Output of a DFT surrogate for known or invented materials (not calculations).

| compound | symmetry | system | method | result |
|---|---|---|---|---|
| TlBi(CO3)2 | #46 | (010) surface plane | ML-r2SCAN meta-GGA | specific surface energy 0.31 J/m² |
| HfGe3O8 | #3 | - | ML-HSE06 hybrid DFT | electronic part of the relative permittivity (ε_el) 3.83 |